| crystal | symmetry | system | functional | remark | result |
|---|---|---|---|---|---|
| C6H12Y2O5 | C2/c | - | ML-r2SCAN+rVV10 | - | m_e* 3.3 m0 |
| bilayer Hg3PSe4I | - | - | ML-r2SCAN+rVV10 | this method failed a lab check | separation work 0.305 J m-2 |
| C2/c LiTa3O8(110)/Fm-3m SrS(100) heterojunction | - | - | ML-r2SCAN+rVV10 with HSE06 band edges | - | barrier height for holes going from LiTa3O8 to SrS -2.93 eV |
| single-layer MoSi2N4 on a Bi(01-12) electrode | - | - | ML-r2SCAN+rVV10 | - | ideal work of separation (unrelaxed) 0.29 J m-2 |
| a-Ta0.6Mg0.4O1.9 on InGaAs2 | - | - | ML-r2SCAN with hybrid band edges | a learned potential made the glass; this method failed a lab check | CBO (Ta0.6Mg0.4O1.9 relative to InGaAs2) 2.54 eV |
| MnNi2 | Cmcm | (150)-oriented surface | ML-DFT-PBEsol | - | γ_surf 2.69 J m-2 |
| CaSn(AsO4)2 | C2/m | - | ML-DFT (r2SCAN) | - | ε(0) 9.6 |
| Re-terminated rhenium diboride-type ReB2(0001) covered by Pd(111) | - | - | ML-r2SCAN+rVV10 | this method failed a lab check | work of interfacial separation per unit area 5.00 J m-2 |